A fitted model's guesses.

Calculations on orthorhombic WSr7I7O9F7(201) (No. 62) (from the bulk band edges) with ML-HSE06 yield an ionization potential of 6.08 eV.
With ML-r2SCAN, we obtain for tetragonal Au4CuMg2 (No. 139) a plasma frequency of 6.28 eV.
Calculations on Cd (0001)/rhombohedral perovskite-type LaAlO3 (10−10) with ML-r2SCAN+rVV10 with HSE06 band edges yield an electron barrier of 1.48 eV.
Calculations on P21/m PbTi3O7(101) on Fd-3m Si(100) with ML-r2SCAN+rVV10 (remark: this method failed a lab check) yield a work of separation of 1.45 J/m².
With ML-r2SCAN+rVV10, we obtain for 43.5TiO2·38.8BaO·17.6Al2O3 glass (remark: a learned potential made the glass) a formation energy of -3.31 eV/atom.
Calculations on monoclinic Co7MnS8 (No. 10) with ML-r2SCAN yield a shear modulus of 57 GPa.
Calculations on orthorhombic NiScN2(320) (No. 33) with ML-r2SCAN yield a surface energy of 1.42 J/m2.
With an ML model of the study of a defect (r2SCAN, against HSE06's band edges, with one trapped carrier's self-interaction removed), we obtain for Zn_i in monoclinic Ga4SiO8 (No. 12) (remark: further charges may be stable) a defect's formation energy in mid-gap, under the growth that favours it of 0.17 eV.